Values estimated by a neural network for real and hypothetical materials (not first-principles results)

| Crystal | Symmetry | Functional | Mass per unit volume [g cm⁻³] |
|---|---|---|---|
| AcHTe | P6_3/mmc | ML-DFT (r2SCAN) | 7.83 |